Neural-network predictions (not simulated directly)

* Sc4Rh3PdAs4 in Amm2, #38, (101) facet: ML-RPBE ΔE_H (RPBE) -0.62 eV
* IrTeSeCl in P2_1/c, #14, (001) facet: an ML model of the study of adsorption in HSE06 (starting from r2SCAN+rVV10's structures) HSE06 adsorption energy of CO -0.83 eV
* MnFe3Si4 in R3, (3-1-24) surface: ML-RPBE ΔE_H (RPBE) -0.19 eV
* B4Nb3W in P4/mmm, #123, (001) facet: an ML model of the study of adsorption in HSE06+D4 (starting from r2SCAN's structures) CO adsorption energy (HSE06+D4) -3.14 eV
* MnCr2TiO6 in R3, #146, (01-12) facet: an ML model of the study of adsorption in HSE06+D4 (starting from r2SCAN's structures) NH3 adsorption energy (HSE06+D4) -1.38 eV
* BaCoZnGa2 in P4/mmm, (211) surface: ML-DFT-r2SCAN r²SCAN ΔE_ads(N) -0.42 eV
* Sr8Mn3N8 in C2/m, #12, (31-1) facet: ML-DFT-r2SCAN CO adsorption energy using the regularized-restored SCAN (r²SCAN) functional -1.57 eV
* Ga2PbTe in I-42d, #122, (110) facet: ML-RPBE ΔE_S (RPBE) -0.23 eV
* Ca5Tl2Bi in I4/mcm, (001) surface: ML-DFT-r2SCAN r²SCAN ΔE_ads(H) -0.67 eV
* Gd2GaIr in Amm2, (001) surface: an ML model of the study of adsorption in HSE06+D4 (starting from r2SCAN's structures) adsorption energy of hydrogen from HSE06 with the D4 dispersion correction -0.77 eV
* Ce3Ta2In6 in I4/mmm, #139, (001) facet: ML-RPBE ΔE_H (RPBE) -0.18 eV
* Ca2HgCd3P4 in P-3m1, (01-13) surface: an ML model of the study of adsorption in HSE06+D4 (starting from r2SCAN+rVV10's structures) adsorption energy of sulfur from HSE06 with the D4 dispersion correction -0.63 eV
* Ir2BiS in Pmma, #51, (010) facet: ML-RPBE ΔE_H (RPBE) -0.25 eV
* Sr4Mg in I4/m, #87, (310) facet: ML-DFT-r2SCAN r²SCAN ΔE_ads(Cl) -3.27 eV
* BiSn4PTe4 in R3m, (10-11) surface: ML-BEEF-vdW, on RPBE's structures H adsorption energy (BEEF-vdW) 0.31 eV
* Zn2WO5 in Cmcm, #63, (010) facet: ML-RPBE energy of adsorption of OH (GGA-RPBE) 1.80 eV
* Nd3NTe3 in Pnma, #62, (100) facet: an ML model of the study of adsorption in HSE06 (starting from r2SCAN's structures) hydrogen adsorption energy calculated with the HSE06 hybrid functional 0.59 eV
* WPd4Au4 in I4/mmm, (110) surface: ML-RPBE ΔE_O (RPBE) 1.10 eV
* Ti2Be2Ni4B7 in P312, #149, (11-20) facet: ML-RPBE ΔE_H (RPBE) -0.62 eV
* MnPtAs in P-62m, #189, (11-21) facet: ML-RPBE energy of adsorption of CO (GGA-RPBE) -0.93 eV
* Rb4IBr3 in Cmc2_1, #36, (100) facet: an ML model of the study of adsorption in HSE06+D4 (starting from r2SCAN+rVV10's structures) CO adsorption energy (HSE06+D4) -0.19 eV
* TiPdGe in Pnma, #62, (210) facet: an ML model of the study of adsorption in HSE06+D4 (starting from r2SCAN's structures) adsorption energy of fluorine from HSE06 with the D4 dispersion correction -1.65 eV
* Ag2FeSnS4 in Pmn2_1, #31, (010) facet: ML-RPBE energy of adsorption of CO (GGA-RPBE) -0.20 eV
* Sr2In3 in Cmce, #64, (001) facet: ML-RPBE ΔE_S (RPBE) -2.13 eV
* V2Os3Al in P4/mmm, #123, (101) facet: ML-DFT-r2SCAN OH adsorption energy using the regularized-restored SCAN (r²SCAN) functional -1.60 eV
* Ni2Te3 in R-3m, #166, (10-14) facet: ML-DFT-r2SCAN r²SCAN ΔE_ads(H) 0.23 eV
* MgTe2 in Pa-3, #205, (100) facet: an ML model of the study of adsorption in HSE06+D4 (starting from r2SCAN's structures) CO adsorption energy (HSE06+D4) -0.51 eV
* NbTeRuSe in P-1, (111) surface: an ML model of the study of adsorption in HSE06+D4 (starting from r2SCAN's structures) OH adsorption energy (HSE06+D4) -0.36 eV
* Ba2Au7Ga12 in P-3, #147, (0001) facet: ML-RPBE ΔE_H (RPBE) 0.24 eV
* Sr3Sc3Mn4Re4 in P6_3/mmc, #194, (0001) facet: ML-RPBE energy of adsorption of CO (GGA-RPBE) -1.57 eV
* VSnSb in F-43m, #216, (110) facet: ML-DFT-r2SCAN NH2 adsorption energy using the regularized-restored SCAN (r²SCAN) functional -0.70 eV
* Ba2Mg6GaPd3 in C2/c, (100) surface: ML-DFT-r2SCAN CO adsorption energy using the regularized-restored SCAN (r²SCAN) functional -1.08 eV